Predictions of a model fitted to DFT for known or invented materials.

ML-DFT-r2SCAN run on Sc2Zn4Sn3Rh [P-4m2] finished: rigidity modulus = 21.2 GPa
ML-revTPSS run on La3CoNiPd7 [P4/mmm] finished: estimated band-gap energy = 0.00 eV